Estimates for ideal, clean interfaces

Compound; Functional; Remark; Work of separation W_sep [J/m2]
Pm-3m CuAu3(110) on I41/amd WB(001); estimated r2SCAN+rVV10; -; 2.83
Ru(0001)/CsS(010) interface; estimated r2SCAN+rVV10; this method failed a lab check: work of separation; 1.28
Ca2Nb2O7(110)/SiC(110) (F-43m) interface; estimated r2SCAN+rVV10; -; 1.35
NbSb2(10-1)/Mg(0001) interface; estimated r2SCAN+rVV10; -; 1.12
TiO2(101) (I41/amd)/YNbO4(010) interface; estimated r2SCAN+rVV10; -; 0.64
Pm-3n Mo3Ge(111) on R-3m RbHoO2(0001); estimated r2SCAN+rVV10; this method failed a lab check: work of separation; 0.5
HfSiS(001)/BaHI(001) interface; estimated r2SCAN+rVV10; this method failed a lab check: work of separation; 0.21
MgAl2C2(0001)/ZnGa2O4(111) interface; estimated r2SCAN+rVV10; -; 2.25